Estimates for ideal, clean interfaces

Task: estimate the ML-predicted r²SCAN+rVV10 result for Nb4N5 (001) on TiB (001).
Answer: work of separation 3.55 J m-2

Q: What does ML-predicted r²SCAN+rVV10 give for Pm-3m TiRu(110) on P4/mmm FePt(001)?
A: The work of separation is 4.81 J m-2.

Task: estimate the ML-predicted r²SCAN+rVV10 result for ZrRu (111) on PdTe (10-10).
Answer: work of separation 2.98 J m-2

Q: What does ML-predicted r²SCAN+rVV10 give for Nb2AlC (0001) on Pd2Si (10-10)?
A: The work of separation is 4.43 J m-2.

Q: What does ML-predicted r²SCAN+rVV10 give for ZrMo2 (111) on Zr2Ni (110)?
A: The work of separation is 5.38 J m-2.

Q: What does ML-predicted r²SCAN+rVV10 give for Ti8C5 (01-12) on monoclinic Ga2O3 (100) (remark: this method failed a lab check: work of separation)?
A: The work of separation is 2.47 J m-2.

Task: estimate the ML-predicted r²SCAN+rVV10 result for Bi4Se3 (0001) on CoAl (110).
Answer: work of separation 1.31 J m-2

Task: estimate the ML-predicted r²SCAN+rVV10 result for Fm-3m ScAs(100) on I4mm BaSrTi2O6(110) [perovskite (100)] (remark: this method failed a lab check: work of separation).
Answer: work of separation 1.79 J m-2

Task: estimate the ML-predicted r²SCAN+rVV10 result for Pm-3m BaMoO3(100) on P-3m1 CaMg2Sb2(0001) (remark: this method failed a lab check: work of separation).
Answer: work of separation 1.46 J m-2

Q: What does ML-predicted r²SCAN+rVV10 give for Pm (0001) on Si2N2O (100) (remark: this method failed a lab check: work of separation)?
A: The work of separation is 3.17 J m-2.

Task: estimate the ML-predicted r²SCAN+rVV10 result for Pnma La2TiO5(001) on Fm-3m CaF2(110).
Answer: work of separation 1.53 J m-2

Q: What does ML-predicted r²SCAN+rVV10 give for Pt3Ge2 (101) on CuSbS2 (100) (remark: this method failed a lab check: work of separation)?
A: The work of separation is 1.16 J m-2.

Task: estimate the ML-predicted r²SCAN+rVV10 result for Mo2N (101) on PbSe (100) (remark: this method failed a lab check: work of separation).
Answer: work of separation 2.57 J m-2

Task: estimate the ML-predicted r²SCAN+rVV10 result for P6/mmm MgB2(10-11) on Fm-3m RbH(100) (remark: this method failed a lab check: work of separation).
Answer: work of separation 0.46 J m-2

Task: estimate the ML-predicted r²SCAN+rVV10 result for LaSn3 (100) on Cu3TaS4 (100) (remark: this method failed a lab check: work of separation).
Answer: work of separation 1.23 J m-2

Task: estimate the ML-predicted r²SCAN+rVV10 result for Ga (100) on ZnTe (111)B (remark: this method failed a lab check: work of separation).
Answer: work of separation 0.7 J m-2

Q: What does ML-predicted r²SCAN+rVV10 give for SrNbO3 (010) on HfSi2 (010)?
A: The work of separation is 2.59 J m-2.

Q: What does ML-predicted r²SCAN+rVV10 give for KBr (100) on GaF3 (10-14)?
A: The work of separation is 0.37 J m-2.

Q: What does ML-predicted r²SCAN+rVV10 give for a CuPd (110)/Nb-terminated NbB2 (0001) (aluminium diboride type) stack (remark: this method has passed no lab check, and failed one on pairs that react)?
A: The work of separation is 4.76 J m-2.

Task: estimate the ML-predicted r²SCAN+rVV10 result for TaAs (103) on MoSi2 (101).
Answer: work of separation 2.17 J m-2

Q: What does ML-predicted r²SCAN+rVV10 give for Pmn21 TaIrTe4(001) on P6/mmm YSi2(10-10)?
A: The work of separation is 0.47 J m-2.

Q: What does ML-predicted r²SCAN+rVV10 give for Au (100) on TbHg (100)?
A: The work of separation is 3.34 J m-2.

Task: estimate the ML-predicted r²SCAN+rVV10 result for YCu5 (0001) on WSi2 (110).
Answer: work of separation 3.56 J m-2

Q: What does ML-predicted r²SCAN+rVV10 give for Pmmn TaNi3(100) on P63/mmc Tl(0001)?
A: The work of separation is 2.19 J m-2.

Q: What does ML-predicted r²SCAN+rVV10 give for P63/mmc Ta2GaC(0001) on Cmc21 SrBi2Ta2O9(100) (remark: this method failed a lab check: work of separation)?
A: The work of separation is 4.02 J m-2.

Q: What does ML-predicted r²SCAN+rVV10 give for ZrTe3 (10-1) on Zn (0001)?
A: The work of separation is 0.66 J m-2.

Task: estimate the ML-predicted r²SCAN+rVV10 result for NiB (010) on GeSe (100) (remark: this method failed a lab check: work of separation).
Answer: work of separation 1.16 J m-2

Q: What does ML-predicted r²SCAN+rVV10 give for Yb (110) on Nb3Pt (110)?
A: The work of separation is 2.86 J m-2.

Task: estimate the ML-predicted r²SCAN+rVV10 result for P63/mmc Ru(0001) on P21/m HfSe3(001) (remark: this method failed a lab check: work of separation).
Answer: work of separation 1.71 J m-2

Task: estimate the ML-predicted r²SCAN+rVV10 result for a CuAu (101)/TiO2 (001) (brookite structure) stack (remark: this method failed a lab check: a work of adhesion's change between two substrates).
Answer: work of separation 0.81 J m-2

Q: What does ML-predicted r²SCAN+rVV10 give for hexagonal Co (10-10) on tetragonal PbTiO3 (100) (remark: this method failed a lab check: work of separation)?
A: The work of separation is 1.78 J m-2.

Q: What does ML-predicted r²SCAN+rVV10 give for Mo3Si (100) on YCo5 (10-10)?
A: The work of separation is 4.79 J m-2.